Estimates from a network trained on simulations:

With ML-r2SCAN, we obtain for amorphous As73Sc27 oxynitride with 10% N (remark: a learned potential made the glass) a formation energy E_f of -2.2 eV atom⁻¹.
Calculations on a neutral missing Bi atom (V_Bi) in Bi4Y2Pb2O11 (space group No. 1) (Bi-rich limit) with ML-r2SCAN yield an energy of formation of 3.2 eV.